Estimates, from a fitted model

Columns: ML-estimated ε_0; ML-estimated bandgap [electron-volts]
Al2Cu0.44O4Zn0.56 8.6 3.3
I2O7 7.6 3.1
CrNa3HCl7 5.6 2.7
Cd2C 18.6 0.68
Ca3BeSb2O9 14.7 4.4
Li2Te2O7 12.3 3.8
GaTlO2 19.8 3.2
CaMn(GeO3)3 10.0 2.8
BiCoS3 26.7 0.67
SnVTbO6 14.4 2.9
Co2P4SO14 6.4 4.0
S2Pb [P42/mnm] 68 1.1
TlBr3 (thallium(III) bromide) 12.1 2.2
Ru5Y4O16 15.9 0.50
XeCl2 (xenon dichloride) 4.62 3.1
W3Fe2O8 14.6 1.1
Ba2Mg0.94Zn0.06WO6 18.5 3.6
Ir5Dy2O13 15.0 0.56
Nd6TeO12 17.3 4.1
AlTi2KO6 24.2 3.6
Ti3Sr9Ge7O25 36.7 3.3
HfBaSe3 48.9 1.4
PbTi0.21Sn0.79O3 140 3.4
Cl3InO9 6.8 6.2
ZrAl0.0323Br3.1977 8.2 1.0
AuSn3F9 13.5 3.3
Yb2AlFeO6 21.8 2.8
Cl2O5 5.4 4.5
RuMnSm2O6 21.0 0.73
CuEr2O14Re2S2 [P-1] 9.2 1.9
AlRuVO6 11.8 1.5
MgNaAsO4 7.2 5.4